Machine-learned estimates follow: all values approximate what the named method would give, and none is a calculation or measurement. Some random noise has been added.

For the energy of segregation (dopant at the optimal interface site minus dopant in the semiconductor) of a single C interstitial at the interface of Si(100) with an overlayer of TiGa3 (relaxed from COD 1533859) (remark: an idealized interface), ML-estimated r2SCAN yields about -1.7 eV.
[ML-estimated r2SCAN] The dopant segregation energy (positive if the dopant prefers the semiconductor interior to every interface site) for a single Cr interstitial at an interface site in the ScPt3/Si(111) stack (remark: an idealized interface) is -1.2 eV.
Using ML-estimated r2SCAN, we find that the segregation energy (final minus initial energy as the dopant leaves the semiconductor interior for the best interface site) for the amorphous Zr0.2Ti0.8O2/Ge(100) interface with interstitial Sc (remark: an idealized interface; a learned potential made the glass) is -5.04 eV.
Modelling Si occupying one Ge site at the amorphous TiO2/Ge(100) interface (remark: an idealized interface; a learned potential made the glass) with ML-estimated r2SCAN, one finds that the segregation energy per dopant atom is -1.88 eV.
ML-estimated r2SCAN | Se at a site normally held by Si at the IrGe/SiGe(110) interface (remark: an idealized interface) | segregation energy (best interface site versus semiconductor bulk, negative values favour pile-up) | about -2.3 eV
The ML-estimated r2SCAN functional places the interfacial segregation energy for the vanadium interstitial at the Pd/SiGe(100) interface (remark: an idealized interface) at -1.9 eV.
ML-estimated r2SCAN interface segregation energy for one Cr atom in an interstitial position placed at the Nb3Ge-on-Si(111) interface (remark: an idealized interface): about -2.3 eV.
Method: ML-estimated r2SCAN; property: segregation energy per atom (most stable interface position minus a position inside the semiconductor); structure: C at a site normally held by Ge at the boundary between Ge(110) and a film of LaSi (remark: an idealized interface); value: about -0.68 eV.
Within the ML-estimated r2SCAN approximation, the dopant segregation energy (best interface site relative to the semiconductor interior, negative if the interface is preferred) for an interstitial Pd atom at an interface site in the MoSi2 (MoSi2 type)/Ge(110) stack (remark: an idealized interface) takes the value -1.2 eV.
The dopant segregation energy for the Ni2Ge/Si(110) heterointerface hosting a single Zr interstitial (remark: an idealized interface), according to ML-estimated r2SCAN, is -2.5 eV.
The value we adopt for the ML-estimated r2SCAN segregation energy per atom (most stable interface position minus a position inside the semiconductor) of Ge at a site normally held by Si in the interfacial region of NiSi2/Si(110) (remark: an idealized interface) is 0.1 eV.
ML-estimated r2SCAN | Se substituting for Si at the plane of contact between amorphous Al0.6Si0.4O1.7 and Si(100) (remark: an idealized interface; a learned potential made the glass) | segregation energy | -0.9 eV
In ML-estimated r2SCAN, the segregation energy per atom (most stable interface position minus a position inside the semiconductor) associated with an extra Co atom between lattice sites at the Si(110) face beneath a layer of ScGe (CrB type) (remark: an idealized interface) is -3.43 eV.
If you need the segregation energy per atom (most stable interface position minus a position inside the semiconductor) for an interface between Al and Si(111) containing substitutional As on the Si site (remark: an idealized interface), ML-estimated r2SCAN gives -0.94 eV.
The ML-estimated r2SCAN interface segregation energy for the amorphous Y0.8Al0.2O1.5/Si(100) interface with an interstitial S atom (remark: an idealized interface; a learned potential made the glass) is about -2.93 eV.
The segregation energy (minimum dopant energy over interface sites minus its energy within the semiconductor) obtained with ML-estimated r2SCAN for interstitial Pd at the buried interface of TaNi2 (relaxed from COD 1522278)-covered Ge(111) (remark: an idealized interface) is -1.81 eV.
The ML-estimated r2SCAN value of the segregation energy per dopant atom for Bi on a host lattice site at the interface between MnSi and SiGe(100) (remark: an idealized interface) is -0.62 eV.
When the Ti interstitial at the interface between W and SiGe(110) (remark: an idealized interface) is treated with ML-estimated r2SCAN, the segregation energy (final minus initial energy as the dopant leaves the semiconductor interior for the best interface site) is -2.7 eV.
